Approximate values from a learned model for known or invented materials (not simulated directly):

Formula & Symmetry & Method & Remark & Highest optical phonon frequency at Γ [cm⁻¹] \\
\hline
Ge2 Mg6 Si1 & Immm & ML-DFT (r2SCAN) & without LO-TO splitting & 310 \\
Ba4 Cl3 I1 O10 & P$\bar{1}$ & ML-r2SCAN+U & without LO-TO splitting & 866 \\
potassium lithium molybdate & P2$_1$ & ML-DFT (r2SCAN) & without LO-TO splitting & 941 \\
Ba2 Br9 Ca2 Cs1 V1 & P1 & ML-r2SCAN+U+rVV10 & without LO-TO splitting & 232 \\
Ca3 O12 Sc2 Sn3 & Ia$\bar{3}$d & ML-DFT (r2SCAN) & without LO-TO splitting & 757 \\
Cs1 O12 P4 Sc1 & C2/c & ML-DFT (r2SCAN) & without LO-TO splitting & 1332 \\
Au2 Ge5 La8 O36 Si5 & P1 & ML-DFT (r2SCAN) & without LO-TO splitting & 1023 \\
As2 In8 Se9 & P3 & ML-r2SCAN+rVV10 & without LO-TO splitting & 252 \\
Al1 Cr1 O6 Sc2 & R3 & ML-r2SCAN+U & without LO-TO splitting & 692 \\
Be1 Lu2 O4 & C2/m & ML-DFT (r2SCAN) & without LO-TO splitting & 949 \\
Mg3Zn4Cu3O10 & Cm & ML-DFT (r2SCAN) & without LO-TO splitting & 611 \\
CuTiTeO6 & C2/c & ML-DFT (r2SCAN) & without LO-TO splitting & 711 \\
Al6 Cr2 Mg3 Rb4 Se18 & C2/m & ML-r2SCAN+rVV10 & without LO-TO splitting & 415 \\
Bi2 Ni1 & C2/m & ML-r2SCAN+rVV10 & without LO-TO splitting & 214 \\
HgHfN2 & Pna21 & ML-DFT (r2SCAN) & without LO-TO splitting & 793 \\
Au3 Ba1 P3 Se10 Zn1 & P2$_1$ & ML-DFT (r2SCAN) & without LO-TO splitting & 481 \\